Learned estimates of DFT results for real and hypothetical materials (not calculations)

ML-r²SCAN+rVV10 run on 2L-MoMnSeO₆ (remark: this method failed a lab check) finished: W_sep = 0.473 J/m2